Estimated by a model fitted to DFT

{"compound": "zincblende GaAs", "system": "Be_Ga–O_i pair", "method": "estimated HSE06", "binding energy (positive if they attract) (between neutral defects) [eV]": 0.35}
{"compound": "3C-SiC", "space_group": "F-43m", "system": "S on C's site next to Sb on C's site", "method": "surrogate HSE06", "binding energy (positive if they attract) (between neutral defects) [eV]": -0.6}
{"compound": "beta-Ga2O3", "space_group": "C2/m", "system": "Hf_Ga–Te_O pair", "method": "ML-HSE06", "binding energy (positive if they attract) (Hf_Ga(+1) + Te_O(0) → Hf_Ga–Te_O(+1)) [eV]": -0.25}
{"compound": "alpha-Al2O3", "space_group": "R-3c", "system": "Sn_Al–N_i pair", "method": "surrogate HSE06", "binding energy (positive if they attract) (Sn_Al(+1) + N_i(0) → Sn_Al–N_i(+1)) [eV]": 0.14}
{"compound": "monoclinic HfO2", "system": "Ti_Hf–Na_i pair", "method": "ML-estimated HSE06", "binding energy (positive if they attract) (Ti_Hf(0) + Na_i(+1) → Ti_Hf–Na_i(+1)) [eV]": 0.38}
{"compound": "molybdenite (MoS2)", "space_group": "P63/mmc", "system": "Hf_Mo–P_S pair", "method": "ML-HSE06", "binding energy (positive if they attract) (Hf_Mo(-1) + P_S(-1) → Hf_Mo–P_S(-2)) [eV]": -0.43}
{"compound": "w-AlN", "system": "P_N–V_Al pair", "method": "ML-predicted HSE06", "binding energy (positive if they attract) (P_N(0) + v_Al(-3) → P_N–v_Al(-3)) [eV]": 1.14}
{"compound": "zinc-blende SiGe", "space_group": "F-43m", "system": "F on Si's site next to interstitial O, an ordered alloy", "method": "surrogate HSE06", "binding energy (positive if they attract) (F_Si(0) + O_i(0) → F_Si–O_i(0)) [eV]": 1.14}
{"compound": "diamond cubic Si", "space_group": "Fd-3m", "system": "interstitial Cr next to interstitial vanadium (V, which isn't a vacancy)", "method": "ML-estimated HSE06", "binding energy (positive if they attract) (Fermi level at the conduction band's bottom) [eV]": 1.11}
{"compound": "rutile GeO2", "system": "B_Ge–Mg_Ge pair", "method": "ML-predicted HSE06", "binding energy (positive if they attract) (between neutral defects) [eV]": 1.24}
{"compound": "HfSiO4", "space_group": "I41/amd", "system": "La_Si–Ta_Hf pair", "method": "ML-estimated HSE06", "binding energy (positive if they attract) (La_Si(-1) + Ta_Hf(-3) → La_Si–Ta_Hf(-4)) [eV]": -0.32}
{"compound": "cubic GaP", "system": "Al_Ga–K_i pair", "method": "ML-HSE06", "binding energy (positive if they attract) (Al_Ga(0) + K_i(+1) → Al_Ga–K_i(+1)) [eV]": 0.05}
{"compound": "wurtzite ZnO", "space_group": "P63mc", "system": "Y on Zn's site next to interstitial C", "method": "ML-estimated HSE06", "binding energy (positive if they attract) (Y_Zn(+1) + C_i(+2) → Y_Zn–C_i(+3)) [eV]": -1.04}
{"compound": "α-quartz SiO2", "system": "Na_Si–Be_i pair", "method": "ML-HSE06", "binding energy (positive if they attract) (Na_Si(0) + Be_i(+2) → Na_Si–Be_i(+2)) [eV]": 2.51}
{"compound": "bixbyite Y2O3", "system": "pair made of a substitutional Al impurity at the Y site and the vanadium interstitial", "method": "ML-estimated HSE06", "binding energy (positive if they attract) (Al_Y(0) + vanadium_i(+2) → Al_Y–vanadium_i(+2)) [eV]": 0.93}
{"compound": "wurtzite GaN", "space_group": "P63mc", "system": "Mg on Ga's site next to a vacancy of Ga", "method": "ML-HSE06", "binding energy (positive if they attract) (Fermi level at mid-gap) [eV]": -0.15}